| Compound | Space group | Functional | Remark | Highest phonon wavenumber at q = 0 (without LO–TO splitting) [cm^-1] |
|---|---|---|---|---|
| BaSi(AsO4)2 | C2/m | ML-r²SCAN | without LO-TO splitting | 1011 |